Values estimated by a neural network for possibly hypothetical materials (not simulated directly):

compound; symmetry; system; functional; work function [eV]
Y2ScCu15(21-30) surface; P6/mmm, no. 191; -; ML-DFT-r2SCAN; 3.9
Al23OsHg8(10-14) surface; R-3m, no. 166; -; ML-DFT-r2SCAN; 4.2
La3Pd2(0001) surface; R-3, no. 148; -; ML-DFT-PBEsol; 2.9
Co2Rh7(0001) surface; P-31m, no. 162; -; ML-DFT-r2SCAN; 5.0
MgCo2; P63/mmc; (10-11) surface; ML-DFT-r2SCAN; 3.6
MgPtTe(311) surface; F-43m, no. 216; -; ML-r²SCAN+rVV10; 4.1
WPt8(001) surface; I4/mmm, no. 139; -; ML-DFT-r2SCAN; 5.3
CaNi2(10-13) surface; P6/mmm, no. 191; -; ML-DFT-r2SCAN; 3.2
BaMgAu2(121) surface; Pnma, no. 62; -; ML-DFT-r2SCAN; 3.0
Fe2CoMg8(010) surface; C2/m, no. 12; -; ML-DFT-r2SCAN; 3.7
Ba4Pr2Er3Sn2Te2S16(21-31) surface; R3, no. 146; -; ML-r²SCAN+rVV10; 4.9
PdAg(011) surface; Pmma, no. 51; -; ML-DFT-r2SCAN; 4.8
NiAl2(110) surface; I4/mmm, no. 139; -; ML-DFT-r2SCAN; 4.6
Ta2YSi(201) surface; P4_2/mmc, no. 131; -; ML-DFT-r2SCAN; 3.5
Sr3Ga6Ni3Ge5(0001) surface; P312, no. 149; -; ML-DFT-r2SCAN; 3.7
Co8N(210) surface; Fm-3m, no. 225; -; ML-DFT-r2SCAN; 4.5